We used a machine-learned model to estimate what the named method would give for every value below; these are not calculations or measurements. Some random noise has been added.

For the segregation energy per atom (most stable interface position minus a position inside the semiconductor) of Sn occupying one Si site at the plane of contact between amorphous Y2O3 and Si (100) (remark: an idealized interface; a learned potential made the glass), ML-estimated r2SCAN yields 0.01 eV.
In this work, the segregation energy for one F atom in an interstitial position at the boundary between Si (110) and a film of Ti3Pd5 (relaxed from COD 1522190) (remark: an idealized interface) at the ML-estimated r2SCAN level is -0.8 eV.
Modelling a single B interstitial at the junction of Ca (fcc) and Si (111) (remark: an idealized interface) with ML-estimated r2SCAN, one finds that the interface segregation energy (lowest-energy interface site minus semiconductor bulk site) is about -3.22 eV.
We consider interstitial Li at an interface site in the LaZn (relaxed from COD 9008827)/SiGe (110) stack (remark: an idealized interface), for which the ML-estimated r2SCAN interface segregation energy (referenced to the dopant inside the semiconductor, negative if the best interface site attracts it) is -1.04 eV.
Within ML-estimated r2SCAN, the bulk-to-interface segregation energy for Fe at an interstitial site placed at the Zr5Ge3-on-Si (100) interface (remark: an idealized interface) comes to -2.5 eV.
Going by ML-estimated r2SCAN, the interfacial segregation energy (energy at the preferred interface site, taking the semiconductor interior as zero) for an extra vanadium atom between lattice sites placed at the Sr (fcc)-on-Si (100) interface (remark: an idealized interface) should be about -1.6 eV.
